Machine-learning estimates, not calculations

{"compound": "ZnS", "space_group": "F-43m", "system": "interstitial Mo atoms in the +2 charge state, zinc-blende", "method": "surrogate r2SCAN", "migration barrier [eV]": 0.97}
{"compound": "ZnO", "system": "+2 state of Re_int, wurtzite", "method": "ML-predicted r2SCAN", "energy barrier for diffusion (excluding formation) [eV]": 0.98}
{"compound": "CdTe", "system": "N(i), q = 0, zinc-blende", "method": "ML-r2SCAN", "hopping barrier for long-range diffusion [eV]": 0.82}
{"compound": "rutile TiO2", "system": "mobile interstitial Zn [0]", "method": "estimated r2SCAN", "hopping barrier for long-range diffusion [eV]": 0.63}
{"compound": "3C-SiC", "system": "O interstitial carrying total charge +2", "method": "surrogate r2SCAN", "long-range migration barrier [eV]": 3.39}
{"compound": "Si", "space_group": "Fd-3m", "system": "Re migration by the interstitial mechanism, diamond-cubic, charge +1", "method": "ML-r2SCAN", "migration barrier [eV]": 1.58}
{"compound": "MgO", "system": "interstitial S with charge -2, rock-salt", "method": "ML-r2SCAN", "hopping barrier for long-range diffusion [eV]": 1.6}
{"compound": "rhombohedral YOF", "system": "C_int^+2", "method": "ML-estimated r2SCAN", "activation energy for migration [eV]": 1.13}
{"compound": "garnet Y3Al5O12", "system": "interstitial Se carrying total charge +2", "method": "estimated HSE06", "energy barrier for diffusion (excluding formation) [eV]": 1.19}
{"compound": "BAs", "space_group": "F-43m", "system": "+1 state of vacancy-assisted Hf on B sites (with V_B), zinc-blende", "method": "estimated r2SCAN", "rate-limiting migration barrier [eV]": 3.82}
{"compound": "Cu2O", "space_group": "Pn-3m", "system": "diffusing N interstitials [+1], cuprite", "method": "ML-predicted r2SCAN", "migration barrier [eV]": 1.05}
{"compound": "GaSb", "space_group": "F-43m", "system": "-2 state of interstitially diffusing S, zinc-blende", "method": "estimated r2SCAN", "activation energy for migration [eV]": 1.12}
{"compound": "CaF2", "space_group": "Fm-3m", "system": "interstitial Ta atoms [+3], fluorite-type", "method": "surrogate r2SCAN", "migration barrier [eV]": 2.36}
{"compound": "AlAs", "space_group": "F-43m", "system": "interstitial Zr in the +4 charge state, zinc-blende", "method": "estimated HSE06", "kinetic barrier to long-range diffusion [eV]": 2.3}
{"compound": "InP", "space_group": "F-43m", "system": "migration of interstitial platinum, zinc-blende, charge +2", "method": "ML-predicted r2SCAN", "migration energy [eV]": 0.99}
{"compound": "bixbyite Sc2O3", "system": "Cu interstitial carrying total charge +2", "method": "ML-estimated r2SCAN", "energy barrier for diffusion (excluding formation) [eV]": 1.14}